## CaAg2Ga3 (P6/mmm)
ML-r²SCAN results
bare plasma frequency ω_pl: 6.17 eV

## MgZn4InAgPt (P4mm)
ML-r²SCAN results
bare plasma frequency ω_pl: 6.54 eV

## Na2La9Er8Zn3Ge17 (P63/mmc)
ML-r²SCAN results
bare plasma frequency ω_pl: 1.58 eV

## Ni7PdZn4 (R3m)
ML-r²SCAN results
bare plasma frequency ω_pl: 4.49 eV

## PdNbSb4 (P21/c)
ML-r²SCAN results
bare plasma frequency ω_pl: 2.46 eV

## Au2CdBi (P-6m2)
ML-r²SCAN results
bare plasma frequency ω_pl: 6.42 eV

## PtNi5Se8 (F-43m)
ML-r²SCAN results
bare plasma frequency ω_pl: 3.08 eV

## Ba2Cu2Ga (Immm)
ML-r²SCAN results
bare plasma frequency ω_pl: 3.33 eV